Surrogate-model predictions

estimated r²SCAN+rVV10 gives Fm-3m Co(100) on R-3m Bi2Se3(0001) (remark: this method failed a lab check: work of separation) a work of separation of 1.8 J/m².